Estimates, from a fitted model

# ML-estimated ΔH_f [eV/atom]; ML-estimated incompressibility [gigapascals]
FeAg3S3 -0.28, 48.8
K3SnBr3F8O6 -1.46, 17.7
Ca0.7Ba0.3O -3.15, 97
SrFe2Te4 -0.62, 27.2
Cu3Bi 0.06, 91
Zn8Pt -0.24, 104
MnNi13 -0.05, 187
TeI2 -0.09, 13.0